Learned estimates of DFT results for known or invented materials:

ML-r2SCAN+rVV10 run on KMgF₃(110) with a WSi₂(110) overlayer finished: minimum interfacial distance = 2.01 angstrom
ML-r2SCAN+rVV10 run on Fm-3m TmN(100) on I4/mmm La2BiO2(101), fit 2 finished: minimum interfacial distance = 2.26 angstrom
ML-r2SCAN+rVV10 run on VB(010) with a Cu₂CdSiTe₄(110) overlayer finished: minimum interfacial distance = 2.23 angstrom
ML-r2SCAN+rVV10 run on Hf₃Ge₂(100) with a Cu₃TaTe₄(100) overlayer finished: minimum interfacial distance = 2.42 angstrom
ML-r2SCAN+rVV10 run on BAs(110) with a TiO₂(101) (P4₂/mnm) overlayer finished: minimum interfacial distance = 1.41 angstrom
ML-r2SCAN+rVV10 run on 1T'-MoTe₂(001) with a ThSe(100) overlayer finished: minimum interfacial distance = 3.08 angstrom
ML-r2SCAN+rVV10 run on Fm-3m NiO(100) on Ia-3 In2O3(110) finished: minimum interfacial distance = 2.02 angstrom
ML-r2SCAN+rVV10 run on MgI₂(0001) with a K₂Pt(110) overlayer finished: minimum interfacial distance = 3.52 angstrom
ML-r2SCAN+rVV10 run on As₂Se₃(010) with an AlB2-type YSi₂(101̄0) overlayer finished: minimum interfacial distance = 2.68 angstrom
ML-r2SCAN+rVV10 run on Fm-3m TaC(100) on I4/mmm Ba2ZrO4(001) finished: minimum interfacial distance = 2.09 angstrom
ML-r2SCAN+rVV10 run on rhombohedral Al₂O₃(011̄2) with a tetragonal BaTiO₃(100) overlayer finished: minimum interfacial distance = 1.87 angstrom
ML-r2SCAN+rVV10 run on Ba₂ZnSb₂(010) with a SnO₂(101) overlayer finished: minimum interfacial distance = 2.52 angstrom
ML-r2SCAN+rVV10 run on Fm-3m Cs2TeBr6(100) on Fm-3m CdO(100) finished: minimum interfacial distance = 3.01 angstrom
ML-r2SCAN+rVV10 run on Bi₂SiO₅(100) with an Ag(100) overlayer finished: minimum interfacial distance = 2.30 angstrom
ML-r2SCAN+rVV10 run on P-3m1 HfS2(0001) on Fm-3m MnSe(100) finished: minimum interfacial distance = 2.96 angstrom
ML-r2SCAN+rVV10 run on MgB₄(100) with a Na(100) overlayer finished: minimum interfacial distance = 2.64 angstrom